Values estimated by a neural network for materials that may not exist (not simulated directly).

Q: What does ML-DFT-r2SCAN give for FrTlAl2Br8 [R-3]?
A: The r2SCAN E_g w/o SOC is 4.70 eV.

Q: What does ML-DFT-r2SCAN give for Na2LiScCl6 [P-1]?
A: The r2SCAN E_g w/o SOC is 4.40 eV.

Q: What does ML-DFT-r2SCAN give for MgAlB2H11 [P-1]?
A: The r2SCAN E_g w/o SOC is 6.13 eV.

Task: estimate the ML-DFT-r2SCAN result for BaLiReClF6 [P-1].
Answer: r2SCAN E_g w/o SOC 2.38 eV

Q: What does ML-DFT-r2SCAN give for C21H15FO2Se [P21]?
A: The r2SCAN E_g w/o SOC is 2.88 eV.

Task: estimate the ML-DFT-r2SCAN result for Li3BAs2 [C2/m].
Answer: r2SCAN E_g w/o SOC 1.33 eV

Q: What does ML-DFT-r2SCAN give for BaTl2Si3S5O4 [P-1]?
A: The r2SCAN E_g w/o SOC is 2.98 eV.

Q: What does ML-DFT-r2SCAN give for Ge3O2I2 [Pnma]?
A: The r2SCAN E_g w/o SOC is 2.18 eV.